We used a machine-learned model to estimate what the named method would give for every value below; these are not calculations or measurements. Some random noise has been added.

This section concerns the ScGe (CrB type)/Si(001) heterointerface hosting Cl at an interstitial site (remark: an idealized interface), whose dopant segregation energy in estimated r2SCAN is about -4.0 eV.
In estimated r2SCAN, the segregation energy (energy change on moving the dopant from inside the semiconductor to its most stable interface site) associated with an interstitial Ag atom in the interfacial region of ScPt3/Si(111) (remark: an idealized interface) is -2.01 eV.
The predicted interfacial dopant segregation energy for an extra S atom between lattice sites located at the Si(110)/Y2Au boundary (remark: an idealized interface), using estimated r2SCAN, is -3.44 eV.
With the estimated r2SCAN functional, the interfacial segregation energy (energy at the preferred interface site, taking the semiconductor interior as zero) for the amorphous Si0.6Ca0.4O1.16N0.29/SiGe(001) heterointerface hosting Be substituting for Si (remark: an idealized interface; a learned potential made the glass) works out to -0.6 eV.
With the estimated r2SCAN functional, the interface segregation energy (referenced to the dopant inside the semiconductor, negative if the best interface site attracts it) for Be on a host lattice site at the interface of YNi (relaxed from COD 2106095) on Si(001) (remark: an idealized interface) works out to -1.7 eV.
For Bi on the Si sublattice in the interfacial region of CoSi (FeSi type)/Si(111) (remark: an idealized interface), the interface segregation energy (referenced to the dopant inside the semiconductor, negative if the best interface site attracts it) expected from estimated r2SCAN is -1.27 eV.
Estimated segregation energy (minimum dopant energy over interface sites minus its energy within the semiconductor) for YH2 on Si(001) with Te occupying one Si site at the interface (remark: an idealized interface) (estimated r2SCAN): about -2.5 eV.
Estimated r2SCAN predicts the segregation energy for interstitial S at the TaGe2/Ge(111) interface (remark: an idealized interface) to be -2.81 eV.
For a substitutional S atom at the boundary between SiGe(001) and a film of amorphous Si0.6Ca0.4O1.16N0.29 (remark: an idealized interface; a learned potential made the glass), we find the estimated r2SCAN best-site segregation energy (interface minus semiconductor interior) to be -1.4 eV.
Our estimated r2SCAN estimate of the interface segregation energy (referenced to the dopant inside the semiconductor, negative if the best interface site attracts it) for the NbAu2 (relaxed from COD 1510446)/Si(111) interface with substitutional Ga on the Si site (remark: an idealized interface) is about -1.2 eV.
The estimated r2SCAN segregation energy (best interface site versus semiconductor bulk, negative values favour pile-up) for Mg on a host lattice site at the Ni2Si/SiGe(110) interface (remark: an idealized interface) is -2.26 eV.
